Calculated results with some random noise added

| crystal | symmetry | case | method | remark | result |
|---|---|---|---|---|---|
| HfZrO4 | Pc | Al on Hf's site next to Sc on Hf's site, an ordered alloy | approximate HSE06 | - | pairing energy (energy cost of separating the pair) for Al_{Hf}⁻ + Sc_{Hf}⁻ → (Al_{Hf}–Sc_{Hf})²⁻ 0.2 eV |
| m-hafnium oxide | - | complex formed by a H interstitial and a Ca-for-Hf substitution | approximate HSE06 | the host may rearrange around Ca_Hf–H_i(+2); the host may rearrange around Ca_Hf(0) | pairing energy (energy cost of separating the pair) for Ca_{Hf}⁰ + Hᵢ⁺ + h⁺ → (Ca_{Hf}–Hᵢ)²⁺ 0.61 eV |
| diamond-cubic germanium | Fd3̄m, no. 227 | complex formed by a substitutional Bi impurity and a substitutional Bi impurity | approximate HSE06 | - | pairing energy (energy cost of separating the pair) for Bi_{Ge}⁺ + Bi_{Ge}⁺ + 2 e⁻ → (Bi_{Ge}–Bi_{Ge})⁰ 0.07 eV |
| alpha-gallium nitride | - | complex formed by a Si-for-Ga substitution and a Cd-for-Ga substitution | approximate HSE06 | - | pairing energy (energy cost of separating the pair) for Cd_{Ga}⁻ + Si_{Ga}⁺ → (Cd_{Ga}–Si_{Ga})⁰ 0.49 eV |
| cubic indium oxide | - | complex formed by a H interstitial and a F interstitial | approximate HSE06 | F_i(+1) can rearrange into a lower defect; F_i can rearrange into a lower defect | pairing energy (energy cost of separating the pair) for Fermi level at the host's own trapped hole's level -0.17 eV |
| alpha-alumina | - | complex formed by a La-for-Al substitution and a C-for-O substitution | approximate HSE06 | - | pairing energy (energy cost of separating the pair) for neutral pair from neutral constituents 0.76 eV |
| monoclinic zirconia | P2₁/c, no. 14 | complex formed by a F interstitial and a C-for-O substitution | approximate HSE06 | C_O–F_i(-1) can rearrange into a lower defect; the host may rearrange around C_O–F_i(-1); C_O–F_i can rearrange into a lower defect | (-/3-) charge transition level above the VBM 3.89 eV |
| 4H-silicon carbide | - | Si monovacancy | approximate HSE06 | v_Si can rearrange into a lower defect | (0/-) charge transition level above the VBM 1.13 eV |